Compound; Symmetry; Theory; Bulk modulus B0 [GPa]
ScNbGa2Fe8; P41; ML-r²SCAN; 137
TlBi3Te3Ir2O18; R-3; ML-r²SCAN+rVV10; 105